Approximate values: calculated results with some random noise added.

The table lists the approximate HSE06 segregation energy from bulk Si0.5Ge0.5 for phosphorus occupying Ge or Si lattice sites at the interface of Si0.5Ge0.5 on (110)-oriented silicon (1.19×10¹⁴ per cm²) (remark: the alloy is an ordered stand-in) as 0.0 eV.
With exchange and correlation described by approximate r²SCAN, the segregation energy from bulk GaN for Sn incorporated on Al or Ga sites at the Al0.25Ga0.75N/GaN(0001) heterojunction interface (2.85×10¹⁴ per cm²) is about 0.06 eV.
The segregation energy from bulk Si that approximate HSE06 assigns to Br_i at the Si/Si0.75Ge0.25(001) heterointerface (1.66×10¹⁴ per cm²) (remark: the alloy is an ordered stand-in) is about -0.02 eV.
The short answer is that the approximate HSE06 segregation energy from bulk Si for substitutional Te on Ge or Si sites at the Ge/Si(001) interface (1.69×10¹⁴ per cm²) is about 0.0 eV.
Note that the approximate r²SCAN segregation energy from bulk Ge for GaAs on Ge(110) with Tl incorporated on Ge sites at the interface (1.46×10¹⁴ per cm²) is -0.2 eV.
At the approximate r²SCAN level, the segregation energy from bulk Si0.5Ge0.5 for Zn in place of Ge or Si at the interface of Si0.5Ge0.5 on Ge(001) (0.78×10¹⁴ per cm²) (remark: the alloy is an ordered stand-in) is -0.34 eV.
The value we adopt for the approximate r²SCAN segregation energy from bulk Si of substitutional Sn on Ge or Si sites at the Si/Si0.75Ge0.25(001) heterointerface (1.66×10¹⁴ per cm²) (remark: the alloy is an ordered stand-in) is 0.0 eV.
Next is interfacial As-site Sb in the Al0.25Ga0.75As/GaAs(001) heterostructure (1.56×10¹⁴ per cm²), where approximate r²SCAN puts the segregation energy from bulk GaAs at -0.02 eV.
For the segregation energy from bulk Si of N in place of Ge or Si at the interface of Ge on Si(001) (1.69×10¹⁴ per cm²) (remark: another sort of site lies lower), approximate HSE06 yields -0.03 eV.
The entry for Na as an interstitial at the interface of GaP on Si(001) (1.69×10¹⁴ per cm²) records the approximate r²SCAN segregation energy from bulk GaP as -0.22 eV.
Applied to Mn in place of Ga or In at the interface of In0.25Ga0.75As on GaAs(001) (1.56×10¹⁴ per cm²), approximate HSE06 gives the segregation energy from bulk GaAs as -0.2 eV.
Turning to Sn incorporated on Ga or In sites at the In0.25Ga0.75N/GaN(0001) heterojunction interface (0.95×10¹⁴ per cm²), the approximate r²SCAN segregation energy from bulk In0.25Ga0.75N amounts to -0.08 eV.
Within the approximate HSE06 approximation, the segregation energy from bulk Ge for Al in place of Ge or Si at the interface of Ge on Si0.25Ge0.75(001) (1.59×10¹⁴ per cm²) (remark: the alloy is an ordered stand-in) takes the value about 0.0 eV.
